Estimated by a model fitted to DFT

ML-r2SCAN+rVV10 gives HfO2(001) (P42/nmc) on CaHI(001) (P4/nmm) a work of separation per unit area of 0.24 J/m^2.
ML-r2SCAN+rVV10 predicts that Al(100) (Fm-3m) on MgF2(110) (P42/mnm) (remark: this method failed a lab check: work of separation) has a work of separation per unit area of 0.46 J/m^2.
ML-r2SCAN+rVV10 predicts that F-43m BP(100) on I-42m Cu2CdGeTe4(001) has a work of separation per unit area of 1.99 J/m^2.
ML-r2SCAN+rVV10 gives TiN(001) deposited on ZnO(11−20) (remark: this method failed a lab check: a work of adhesion's change between two substrates) an interface separation energy of 1.12 J/m^2.
ML-r2SCAN+rVV10 predicts that Cmc21 SrBi2Ta2O9(100) on Fd-3m Si(110) has a work of separation per unit area of 2.29 J/m^2.
ML-r2SCAN+rVV10 predicts that LaZn5(0001) (P6/mmm) on KPrTe2(0001) (R-3m) (remark: this method failed a lab check: work of separation) has a work of separation per unit area of 0.49 J/m^2.
ML-r2SCAN+rVV10 predicts that LiC(101) (Immm) on CaZn2P2(10-11) (P-3m1) has a work of separation per unit area of 0.86 J/m^2.
ML-r2SCAN+rVV10 predicts that TiSe(10-10) (P63/mmc) on Tc(0001) (P63/mmc) has a work of separation per unit area of 2.67 J/m^2.
ML-r2SCAN+rVV10 predicts that CaTi2O4(001) (Cmcm) on Na(110) (Im-3m) has a work of separation per unit area of 0.57 J/m^2.
ML-r2SCAN+rVV10 predicts that MnAl(001) (P4/mmm) on SrAg5(0001) (P6/mmm) has a work of separation per unit area of 2.23 J/m^2.
ML-r2SCAN+rVV10 predicts that Pd3S(001) (Cmcm) on ZnF2(100) (P42/mnm) (remark: this method failed a lab check: work of separation) has a work of separation per unit area of 0.67 J/m^2.
ML-r2SCAN+rVV10 predicts that AlB2(0001) (P6/mmm) on Ir4Si5(001) (P21/m) has a work of separation per unit area of 3.24 J/m^2.
ML-r2SCAN+rVV10 gives CaCl2(010) (Pnnm) on Ba2CaWO6(101) (I4/m) a work of separation per unit area of 0.68 J/m^2.
ML-r2SCAN+rVV10 gives Zr3O(10-11) (R-3c) on Sr3P4(110) (Fdd2) (remark: this method failed a lab check: work of separation) a work of separation per unit area of 2.76 J/m^2.
ML-r2SCAN+rVV10 gives ZrNi3(10-10) (P63/mmc) on Th(100) (Fm-3m) a work of separation per unit area of 3.73 J/m^2.
ML-r2SCAN+rVV10 predicts that ZrAl3(101) (I4/mmm) on ZrRu(100) (Pm-3m) has a work of separation per unit area of 4.97 J/m^2.
ML-r2SCAN+rVV10 predicts that MoGe2(001) (Pnma) on Hf2S(10-12) (P63/mmc) has a work of separation per unit area of 3.97 J/m^2.
ML-r2SCAN+rVV10 gives Ir3Si(110) (I4/mcm) on TiSi(001) (Pnma) a work of separation per unit area of 5 J/m^2.
ML-r2SCAN+rVV10 gives W2C(101) (Pbcn) on AcH2(111) (Fm-3m) a work of separation per unit area of 2.58 J/m^2.
ML-r2SCAN+rVV10 predicts that PtS(110) (P42/mmc) on CaSnF6(11-20) (R-3) has a work of separation per unit area of 0.46 J/m^2.
ML-r2SCAN+rVV10 predicts that I4/mcm W5Si3(110) on Pmmn Cu3Sn(100) has a work of separation per unit area of 3.33 J/m^2.
ML-r2SCAN+rVV10 predicts that MoO2(100) (P42/mnm) on W5Si3(110) (I4/mcm) has a work of separation per unit area of 2.53 J/m^2.
ML-r2SCAN+rVV10 gives P63/m Ti3Se4(11-20) on I-42d AgInSe2(101) (remark: this method failed a lab check: work of separation) a work of separation per unit area of 0.39 J/m^2.
ML-r2SCAN+rVV10 predicts that NbAs(001) (I41md) on Rh2O3(001) (Pbcn) (remark: this method failed a lab check: work of separation) has a work of separation per unit area of 4.27 J/m^2.
ML-r2SCAN+rVV10 predicts that Pnma PtSi(100) on I4/mmm WSi2(110) has a work of separation per unit area of 2.95 J/m^2.
ML-r2SCAN+rVV10 predicts that Be(0001) (P63/mmc) on PaIr3(111) (Pm-3m) has a work of separation per unit area of 3.99 J/m^2.
ML-r2SCAN+rVV10 gives Re(0001) on ZnF2(100) (rutile structure) (remark: this method has passed no lab check, and failed one on pairs that react) an interface separation energy of 0.78 J/m^2.
ML-r2SCAN+rVV10 predicts that GaAs(110) (F-43m) on SnO(001) (P4/nmm) has a work of separation per unit area of 0.43 J/m^2.
ML-r2SCAN+rVV10 predicts that Cmcm TaB(001) on P42/mnm TiO2(110) (remark: this method failed a lab check: work of separation) has a work of separation per unit area of 2.03 J/m^2.
ML-r2SCAN+rVV10 gives NbRu(101) (P4/mmm) on Hf5Te4(100) (I4/m) a work of separation per unit area of 1.81 J/m^2.
ML-r2SCAN+rVV10 gives TbZn(110) (Pm-3m) on RbLaS2(10-14) (R-3m) (remark: this method failed a lab check: work of separation) a work of separation per unit area of 1 J/m^2.
ML-r2SCAN+rVV10 predicts that Im-3m Nb(110) on Fm-3m K2Te(110) (remark: this method failed a lab check: work of separation) has a work of separation per unit area of 0.89 J/m^2.